Estimates, from a fitted model

For each compound: ML-estimated band-gap energy [eV]; ML-estimated characteristic Debye temperature [kelvins]; ML-estimated formation enthalpy [eV/atom]
Hf1 Nb2 O10 Pr2 4.0 419 -3.45
C1 Ca2 Cl2 N2 5.5 314 -1.69
Ca3CdSb2O9 4.1 471 -2.43
In3Co2Pb3Br3O8 2.4 216 -1.41
Cs1 Se3 Sn1 Y1 1.6 173 -1.43
La4Zn4Sb2S6O7 2.5 295 -2.16
orthorhombic Fe1 Pb1 Rb1 S4 [#62] 1.1 177 -0.67
Cs1 Ge3 P3 1.8 234 -0.30